Machine-learning estimates for possibly hypothetical materials (not simulated directly):

AlAsO4 in P-43m, (100) surface by ML-DFT (r2SCAN) -> valence band maximum below the vacuum level 8.39 eV
AlZnP3 in Pnn2, (010) surface by ML-r2SCAN+rVV10 -> valence band maximum below the vacuum level 5.27 eV
NiSr2O3 in P4_2/mmc, (211) surface by ML-DFT (r2SCAN) -> valence band maximum below the vacuum level 3.25 eV
NbLaO4 in Cmmm, (010) surface by ML-DFT (r2SCAN) -> valence band maximum below the vacuum level 6.68 eV
Ca2PBr in R-3m, (11-20) surface by ML-r2SCAN+rVV10 -> valence band maximum below the vacuum level 3.91 eV
GaSrIO6 in P-31c, (0001) surface by ML-DFT (r2SCAN) -> valence band maximum below the vacuum level 4.60 eV
RbY2F7 in R-3m, (0001) surface by ML-DFT (r2SCAN) -> valence band maximum below the vacuum level 7.40 eV
Sc4Cs2O7 in P-31m, (10-10) surface by ML-r2SCAN+rVV10 -> valence band maximum below the vacuum level 3.94 eV
H23C19 in P-1, (110) surface by ML-DFT (r2SCAN) -> valence band maximum below the vacuum level 4.61 eV
elpasolite ScNaRb2F6, (111) surface by ML-DFT (r2SCAN) -> valence band maximum below the vacuum level 6.68 eV
Al2BiNdO6 in R3, (10-10) surface by ML-r2SCAN+rVV10 (remark: 4f levels left out) -> valence band maximum below the vacuum level 5.64 eV
Bi2Ag4Sb4Se11 in P2_1/m, (10-1) surface by ML-r2SCAN+rVV10 -> valence band maximum below the vacuum level 4.90 eV
KNaTe in P4/nmm, (001) surface by ML-r2SCAN+rVV10 -> valence band maximum below the vacuum level 3.73 eV
TaAlMg2N4 in Pmn2_1, (111) surface by ML-DFT (r2SCAN) -> valence band maximum below the vacuum level 4.66 eV
TaBiBaO6 in P-31c, (10-10) surface by ML-DFT (r2SCAN) -> valence band maximum below the vacuum level 6.28 eV
ordered Ag2Te0.75Se0.25 in P1, (1-10) surface by ML-DFT (r2SCAN) -> valence band maximum below the vacuum level 5.24 eV
BaSc2(SeO3)4 in P-1, (10-2) surface by ML-DFT (r2SCAN) -> valence band maximum below the vacuum level 6.47 eV
Ba2AuI7 in P-1, (010) surface by ML-r2SCAN+rVV10 -> valence band maximum below the vacuum level 6.31 eV
SiBr in P-3m1, (10-11) surface by ML-r2SCAN+rVV10 -> valence band maximum below the vacuum level 5.48 eV
GaLiSe2 in Pca2_1, (010) surface by ML-r2SCAN+rVV10 -> valence band maximum below the vacuum level 6.27 eV
AgGaO2 in R3m, (11-20) surface by ML-DFT (r2SCAN) -> valence band maximum below the vacuum level 5.61 eV
C16H17NO3S in P-1, (10-1) surface by ML-DFT (r2SCAN) -> valence band maximum below the vacuum level 5.34 eV
Tl3Mn7Rb5I12Br12 in P2_1/m, (001) surface by ML-r2SCAN+U -> valence band maximum below the vacuum level 6.09 eV
Ca6As2Se3 in C2/m, (10-1) surface by ML-DFT (r2SCAN) -> valence band maximum below the vacuum level 3.91 eV
Bi2O3 in C2/m, (110) surface by ML-DFT (r2SCAN) -> valence band maximum below the vacuum level 5.16 eV
FeMnGdO5 in Pbam, (201) surface by ML-DFT (r2SCAN) -> valence band maximum below the vacuum level 5.23 eV
ZnAgYTe3 in R3m, (11-20) surface by ML-r2SCAN+rVV10 -> valence band maximum below the vacuum level 5.28 eV
Pb3Bi2Sn6ZrO23 in Cm, (100) surface by ML-DFT (r2SCAN) -> valence band maximum below the vacuum level 7.00 eV
BiV2ScCa2O10 in P-1, (001) surface by ML-DFT (r2SCAN) -> valence band maximum below the vacuum level 6.48 eV
ordered BiOBr0.5Cl0.5 in P4mm, (100) surface by ML-DFT (r2SCAN) -> valence band maximum below the vacuum level 6.68 eV
In4CdSb4S in Cm, (201) surface by ML-r2SCAN+rVV10 -> valence band maximum below the vacuum level 4.92 eV
Li11Mg2N5 in P63/mmc, (21-30) surface by ML-DFT (r2SCAN) -> valence band maximum below the vacuum level 2.73 eV